Output of a DFT surrogate for real and hypothetical materials

ML-r2SCAN+U predicts that the (10-2) surface of Sr2DyMoO6 in P21 has a filled surface states above valence top of 0.288 eV.

ML-DFT (r2SCAN) predicts that the Sr₂Y₂ZnF₁₂(001) surface in P4/m has a filled surface states above valence top of 0.310 eV.

ML-r2SCAN+rVV10 gives the ordered Ba₀.₈Sr₀.₂S(101̄7) surface in R3̄m a filled surface states above valence top of 0.280 eV.

ML-DFT (r2SCAN) gives the (10-11) surface of CaTa2O6 in P-31m a filled surface states above valence top of 0.416 eV.

ML-DFT (r2SCAN) gives the (010) surface of Ca3Ge2B6O16 in P-1 a filled surface states above valence top of 0.58 eV.

ML-DFT (r2SCAN) predicts that the Zn₃(AsO₄)₂(100) surface in C2/c has a filled surface states above valence top of 0.254 eV.

ML-r2SCAN+U gives the (01-12) surface of NiCO3 in R-3c a filled surface states above valence top of 0.409 eV.

ML-DFT (r2SCAN) predicts that the CsMgF₃(100) surface in Pnma has a filled surface states above valence top of 0.521 eV.

ML-DFT (r2SCAN) predicts that the Pr₄Zr₃O₁₂(001) surface in P1̄ has a filled surface states above valence top of 0.463 eV.

ML-r2SCAN+U+rVV10 predicts that the NiBr₂(101̄1) surface in R3̄m has a filled surface states above valence top of 0.379 eV.

ML-r2SCAN+U predicts that the Mg₄V₅S₃O₂₄(101) surface in Cmcm has a filled surface states above valence top of 0.322 eV.

ML-DFT (r2SCAN) gives the Rb₂KRh(CN)₆(101̄) surface in P2₁/c a filled surface states above valence top of 0.436 eV.